Machine-learning estimates, not calculations

Crystal  Theory  Remark  Interfacial work of separation [J m⁻²]
PdCoO₂(011̄2) (R3̄m) with a Ti₃AlC(100) (Pm3̄m) overlayer  ML-r2SCAN+rVV10  -  3.56
P21/c Ca3WO6(10-1) on P31c Ge3N4(10-10)  ML-r2SCAN+rVV10  -  2.29
ScPt₃(100) (Pm3̄m) with a Pd₃B(001) (Pnma) overlayer  ML-r2SCAN+rVV10  -  3.51
potassium manganese fluoride (111) (Pm3̄m) with a platinum(II) sulfide (110) (P4₂/mmc) overlayer  ML-r2SCAN+rVV10  -  0.9
Ca₃Ti₂O₇(110) (Cmc2₁) with a molybdenum mononitride (112̄0) (P6₃mc) overlayer  ML-r2SCAN+rVV10  this method failed a lab check: work of separation  1.77
R-3m Ti5Al2C3(0001) on P4/mbm Hf3Ge2(111)  ML-r2SCAN+rVV10  -  3.46
praseodymium oxysulfide (0001) (P3̄m1) with a calcium fluoride (111) (Fm3̄m) overlayer  ML-r2SCAN+rVV10  -  1.52
thorium disulfide (100) (Pnma) with a TbHg(110) (Pm3̄m) overlayer  ML-r2SCAN+rVV10  this method failed a lab check: work of separation  1.65
pentamolybdenum trisilicide (110) (I4/mcm) with a molybdenum ditelluride (001) (P2₁/m) overlayer  ML-r2SCAN+rVV10  -  1.51
tin(IV) fluoride (001) (I4/mmm) with a zirconium nitride (100) (Fm3̄m) overlayer  ML-r2SCAN+rVV10  this method failed a lab check: work of separation  2.82
RbSmSe₂(101̄4) (R3̄m) with an aluminum tantalate (010) (Pbcn) overlayer  ML-r2SCAN+rVV10  -  0.97
ytterbium disilicide (112̄0) (P6/mmm) with a Ni₃Sn₄(201̄) (C2/m) overlayer  ML-r2SCAN+rVV10  -  1.92
SrSi₆N₈(010) (Imm2) with an osmium(101̄1) (P6₃/mmc) overlayer  ML-r2SCAN+rVV10  this method failed a lab check: work of separation  2.9
cesium hydride (100) (Fm3̄m) with a germanium dioxide (101̄1) (P3₁21) overlayer  ML-r2SCAN+rVV10  -  0.96
barium magnesium tungstate (111) (Fm3̄m) with a titanium aluminide (001) (P4/mmm) overlayer  ML-r2SCAN+rVV10  this method failed a lab check: work of separation  1.72
lithium hydride (100) (Fm3̄m) with a bismuth silicon oxide (100) (I23) overlayer  ML-r2SCAN+rVV10  -  0.79
ZrRh₃(111) (Pm3̄m) with a molybdenum mononitride (112̄0) (P6₃mc) overlayer  ML-r2SCAN+rVV10  -  4.36
I4/mmm Pa(101) on P-3m1 Pr2O3(0001)  ML-r2SCAN+rVV10  this method failed a lab check: work of separation  2.44
niobium(110) (Im3̄m) with a thorium(110) (Fm3̄m) overlayer  ML-r2SCAN+rVV10  -  2.85
zirconium(0001) on top of SrVO₃(110)  ML-r2SCAN+rVV10  this method has passed no lab check, and failed one on pairs that react  3.1
zirconia(100) (P4₂/nmc) with a strontium peroxide (001) (I4/mmm) overlayer  ML-r2SCAN+rVV10  -  1.34
CuPd(110) on top of aluminum nitride (101̄0)  ML-r2SCAN+rVV10  this method failed its lab check  2.47
R-3m CuAlO2(01-12) on I4/mcm TlInTe2(110)  ML-r2SCAN+rVV10  -  0.63
ferric oxide (101̄1) (R3̄c) with a TbMg(100) (Pm3̄m) overlayer  ML-r2SCAN+rVV10  this method failed a lab check: work of separation  4.03